Machine-learning estimates, not calculations

ML-predicted HSE06 hybrid DFT run on orthorhombic HfO₂ (hafnium oxide) (Pca2₁), copper–molybdenum complex (CuHf–MoHf) (remark: shallow levels aren't counted) finished: (+3/+2) level relative to the valence band maximum = 0.33 eV
ML-predicted HSE06 hybrid DFT run on 4H-silicon carbide, arsenic–hafnium complex (AsC–HfC) finished: E_bind for As_{C}⁺¹ + Hf_{C}⁺¹ ⇌ (As_{C}–Hf_{C})⁺² (positive if bound) = -0.13 eV
surrogate HSE06 hybrid DFT run on α-alumina, beryllium–vacancy complex (BeAl–VO) (remark: shallow levels aren't counted) finished: (+2/+1) level relative to the valence band maximum = 0.41 eV
ML-predicted HSE06 hybrid DFT run on diamond cubic silicon, selenium–copper complex (Se_{Si}–Cuᵢ) finished: E_bind for Se_{Si}⁺¹ + Cuᵢ⁺¹ ⇌ (Se_{Si}–Cuᵢ)⁺² (positive if bound) = -0.14 eV